Read every value below as a machine-learned estimate of what the stated method would give, not as a calculation or measurement. Some random noise has been added.

At the ML-estimated HSE level, the Eb (isolated defects minus complex) for neutral pair from neutral constituents for an arsenic–iron defect pair (As_{Se}–Fe_{i}) in zinc-blende ZnSe is about 2.68 eV.
The ML-estimated HSE data give the binding energy (positive if they attract) (between neutral defects) for zinc replacing gallium neighboring an interstitial hafnium atom in GaN as about 4.4 eV.
The ML-estimated r2SCAN+rVV10 result for the relaxed adhesion energy (work per area to split the interface, minimized over which surface keeps the impurity) of the molybdenum(110)-on-Mo-terminated CuAl2-type dimolybdenum boride (001) interface carrying magnesium at 11.4 atoms per nm² (remark: this method has passed no lab check, and failed one on pairs that react) is about 3.16 J m-2.
With the ML-estimated HSE functional, the association energy (> 0 is attractive) for neutral pair from neutral constituents for Na at an interstitial site complexed with substitutional O in diamond cubic Si works out to about 1.5 eV.
As for the Mn(Si)–Pt(Ge) complex in zinc-blende SiGe (an ordered alloy), the binding energy E_b (neutral defects, > 0 is attractive) with ML-estimated HSE comes out at 0.5 eV.
The entry for a film of molybdenum(110) on N-terminated ε-Fe2N-type ditantalum nitride (11-21) with nitrogen impurities at 7.8e14 cm⁻² at the interface (remark: this method has passed no lab check, and failed one on pairs that react) records the ML-estimated r2SCAN+rVV10 relaxed adhesion energy (work per area to split the interface, minimized over which surface keeps the impurity) as 3.4 J m-2.
Note that the ML-estimated HSE binding energy of the complex (positive = bound) for neutral pair from neutral constituents for an Au–Cl defect pair (Auᵢ–Cl_{C}) in 3C-SiC is 1.8 eV.
Our ML-estimated r²SCAN estimate of the segregation energy per dopant atom for the S_Si substitutional defect at the interface of erbium antimonide (rock salt) on silicon(110) (remark: an idealized interface) is -2.86 eV.
If ML-estimated HSE is used for the defect in diamond cubic silicon (Fd-3m, cubic) made by adding nickel at an interstitial site to a monovacancy with one Sn substituted in its first shell, the resulting trap binding energy (last interstitial only, all species neutral, positive if trapped) is 3.0 eV.
